Estimates, from a fitted model

Columns: ML-estimated highest zone-center phonon frequency [cm-1]; ML-estimated Debye characteristic temperature [kelvin]
Sr$_{2}$CdWS$_{6}$: 442 239
Cs0.55K0.45B5.67: 1185 769
Ba3PN: 473 176
In$_{2}$Ba (space group Fm$\bar{3}$m): 130 191
Sr$_{2}$H$_{3}$I$_{0.15}$N$_{0.85}$O$_{6}$: 2701 335
CrSbSe$_{4}$: 285 196
Na3Ce2Cd3As2P3: 274 255
TaCo$_{3}$Se$_{4}$: 303 222